Properties predicted by machine learning for real and hypothetical materials (not calculations)

RbEuS₂ (R3̄m), (101̄1) facet by ML-r²SCAN+rVV10 => work function 3.9 eV
BeO (P42/mnm), C on O's site, in the growth that favours it most by ML-r²SCAN with HSE06 band edges (remark: further charges may be stable) => formation energy with Fermi level in mid gap 4.8 eV
La7Al7V8Co7Mo3 (Pm-3m) by ML-r2SCAN => plasma frequency 1.8 eV
AsSe2 (P21) by ML-r²SCAN+rVV10 => shear modulus 10 GPa